Estimated by a model fitted to DFT

Co diffusing interstitially in trigonal germania (GeO₂) [P3₁21, trigonal] (α-quartz, 1+ charge state) was studied in estimated r2SCAN, where its migration barrier equals 0.3 eV. Zr diffusing interstitially in cubic YAG (Y₃Al₅O₁₂) [Ia3̄d, cubic] (garnet, 2+ charge state) was studied in ML-r2SCAN, where its migration barrier equals 1.32 eV. Hf migration by the vacancy mechanism in SiC [F-43m] (3C, on C's site, paired with a vacancy of C, charge -1) was studied in surrogate r2SCAN, where its migration barrier equals 4.39 eV. Within ML-HSE06, Ru migration by the interstitial mechanism in HfO2 [Pca21] (polar orthorhombic, charge +3) is found to have a migration barrier of 3.16 eV.